Estimates, from a fitted model

# ML-estimated c lattice parameter [Angstrom]; ML-estimated thermal conductivity [W m⁻¹ K⁻¹]; ML-estimated enthalpy of formation ΔH_f [eV/at.]; ML-estimated Debye temperature [K]; ML-estimated melting temperature [K]
PrEuS2O9 [P3121], 9.12 2.90 -2.57 360 1225
Ce0.08Yb0.92B2Rh3 [P6/mmm], 3.084 19.3 -0.72 420 2052
hafnium monohydride [P42/mmc], 4.210 30.9 -0.45 310 1631
Ce5AgPb3 [P63/mcm], 6.66 0.89 -0.66 150 1415
Ba3Al2Ge4O14 [P321], 6.41 2.12 -2.74 410 1684
Nd2P3Ni [P6/mmm], 8.91 8.1 -1.31 350 1799
LaBiTeSO [P4/nmm], 15.20 1.20 -1.77 200 1382
Ba3MgGe2O9 [P63/mmc], 10.70 2.44 -2.79 380 1815
K1.4Li0.6BaMnV2O8 [P-3m1], 9.31 1.71 -2.60 370 1381
BaSmFeCuO5 [P4mm], 8.02 3.94 -2.45 390 1737
Ga0.8544Au0.0356B2 [P6/mmm], 6.75 46.6 0.04 580 1344
Ba3Mn5Fe2O16 [P-3m1], 9.13 2.43 -2.28 400 1568
Y3WO6F3 [P63/m], 6.79 2.20 -3.59 430 1892
CrEu3B4O12 [R32], 7.92 5.1 -3.04 490 1688
EuTaPO [P4/nmm], 12.25 4.31 -2.03 290 2090
Ta1.67Ti1.33Al0.81C2 [P63/mmc], 20.23 23.8 -0.78 530 2672